Predictions of a model fitted to DFT for materials that may not exist (not calculations):

Q: What does ML-r²SCAN give for Nb2MoZn6 (space group P3m1)?
A: The permittivity at 633 nm (ε2) is 23.2.

Q: What does ML-r2SCAN+rVV10 with HSE06 band edges give for I4/mcm Hf2Si(101) on Pcca BiGaO3(100), fit 2 (remark: this method failed a lab check)?
A: The hole barrier is 2.59 eV.

Task: estimate the ML-r²SCAN result for sodium periodate (space group P2_1/c).
Answer: isochoric specific heat at 298 K 0.545 J/(g K)

Q: What does ML-r2SCAN+rVV10 give for Na2SeI6 (space group Fddd)?
A: The electron density of states mass is 1.61 m_e.

Q: What does ML-r²SCAN give for Ca2Mn2SnTeS8 (space group Pnma)?
A: The highest longitudinal phonon frequency at gamma is 389 cm-1.

Q: What does ML-r2SCAN+rVV10 give for Lu7ZnBi2Mn2 (space group I4/mmm)?
A: The density is 10.2 g/cm³.

Q: What does ML-r2SCAN + SOC give for Ba3Sn2Cl10 (space group R-3m)?
A: The r2SCAN gap with the coupling is 3.32 eV.

Task: estimate the ML-r2SCAN+rVV10 result for Ga2Se2S (space group C2/m) (T = 300 K).
Answer: median speed (heat carriers) 2.00 km/s

Task: estimate the ML-r²SCAN result for HfTiIrPd (space group F-43m).
Answer: resistivity times mean free path 9.8 ×10⁻¹⁶ Ω m²

Q: What does ML-r²SCAN give for ZrPt3 (space group P21/m)?
A: The vibrational free energy (200 K) is -4.3 meV/atom.

Task: estimate the ML-r2SCAN+rVV10 result for BaGdAgTe2S (space group Cmcm).
Answer: distance to the next conduction band of its spin 0.25 eV

Task: estimate the ML-r2SCAN+rVV10 result for La2Al2I (space group P6_3/mmc).
Answer: cohesive energy 4.43 eV/atom